Estimates from a network trained on simulations for real and hypothetical materials (not calculations)

| crystal | symmetry | functional | plasma frequency ωp [eV] |
|---|---|---|---|
| CuAuSb4 | No. 14 | ML-r2SCAN | 4.63 |
| Sr2PtBiN | No. 123 | ML-r2SCAN+rVV10 | 4.85 |
| Ba2MgTiCu3As6 | No. 115 | ML-r2SCAN | 3.94 |
| RbTi5N6 | Pmn21 | ML-r2SCAN | 2.41 |
| Mg2Ca5Ge | Pbam | ML-r2SCAN | 2.37 |
| Ta5Ge3C | No. 193 | ML-r2SCAN | 3.36 |
| MoFe2Ni | P4/mmm | ML-r2SCAN | 4.42 |
| WMo2GaSi5 | P1 | ML-r2SCAN | 2.52 |
| Sc2FeIn8 | No. 123 | ML-r2SCAN | 3.22 |
| Ba2CuGeSi2 | No. 69 | ML-r2SCAN | 1.20 |
| ordered Ba2.5Ca2.5Al9 | No. 156 | ML-r2SCAN | 2.55 |
| La2Ru7ZnAs3 | No. 119 | ML-r2SCAN | 2.74 |
| LiSi | No. 63 | ML-r2SCAN+rVV10 | 4.95 |
| ordered Ba0.5Ca0.5PtAs | No. 164 | ML-r2SCAN | 4.75 |
| Ag6SbO6 | No. 163 | ML-r2SCAN | 1.33 |
| La2Pd2Al | Immm | ML-r2SCAN | 3.63 |